A fitted model's guesses for possibly hypothetical materials:

Calculations on MgSe (magnesium selenide) in F-43m with ML-DFT (r2SCAN) yield a conduction-band effective mass of 0.22 m₀.